Machine-learning estimates, not calculations

crystal & symmetry & case & functional & result \\
\hline
wurtzite ZnO & P63mc & P on Zn's site next to interstitial Zn & surrogate hybrid DFT (HSE06) & E$_{bind}$ (P$_\text{Zn}^{+1}$ + Zn$_\text{i}^{+2}$ → (P$_\text{Zn}$-Zn$_\text{i}$)$^{+3}$, > 0 is attractive) -0.42 eV \\
ordered Hf$_{0.5}$Zr$_{0.5}$O$_{2}$ & Pc, No. 7 & complex of a F-on-O substitution and a N interstitial defect, long-range-ordered alloy & ML-predicted hybrid DFT (HSE06) & E$_{bind}$ (F$_\text{O}^{0}$ + N$_\text{i}^{-1}$ → (F$_\text{O}$-N$_\text{i}$)$^{-1}$, > 0 is attractive) 0.71 eV \\
2H-MoS$_{2}$ & - & complex of a B-on-Mo substitution and a Ge-on-Mo substitution & ML-predicted hybrid DFT (HSE06) & E$_{bind}$ (B$_\text{Mo}^{-1}$ + Ge$_\text{Mo}^{0}$ → (B$_\text{Mo}$-Ge$_\text{Mo}$)$^{-1}$, > 0 is attractive) 0.44 eV \\
BN & F$\bar{4}$3m, No. 216 & complex of a Sb-on-B substitution and a Si-on-B substitution & ML-predicted hybrid DFT (HSE06) & E$_{bind}$ (Sb$_\text{B}^{0}$ + Si$_\text{B}^{0}$ → (Sb$_\text{B}$-Si$_\text{B}$)$^{0}$, > 0 is attractive) 1.14 eV \\
quartz (O$_{2}$Si) & P3$_{2}$21, No. 154 & complex of a P-on-O substitution and a Zr-on-Si substitution & ML-hybrid DFT (HSE06) & E$_{bind}$ (P$_\text{O}^{-1}$ + Zr$_\text{Si}^{0}$ → (P$_\text{O}$-Zr$_\text{Si}$)$^{-1}$, > 0 is attractive) 0.48 eV \\
4H-CSi & P6$_{3}$mc, No. 186 & complex of an Au-on-C substitution and a N-on-Si substitution & estimated hybrid DFT (HSE06) & E$_{bind}$ (Au$_\text{C}^{0}$ + N$_\text{Si}^{+1}$ → (Au$_\text{C}$-N$_\text{Si}$)$^{+1}$, > 0 is attractive) 2.21 eV \\
beta-Si3N4 & P63/m & Hf on Si's site next to K on Si's site & estimated hybrid DFT (HSE06) & E$_{bind}$ (Fermi energy at the conduction band edge, > 0 is attractive) -1.33 eV \\
diamond-cubic Ge & Fd$\bar{3}$m, No. 227 & complex of Te on a lattice site and a Mn interstitial defect & surrogate hybrid DFT (HSE06) & E$_{bind}$ (Te$_\text{Ge}^{+2}$ + Mn$_\text{i}^{0}$ → (Te$_\text{Ge}$-Mn$_\text{i}$)$^{+2}$, > 0 is attractive) 0.16 eV \\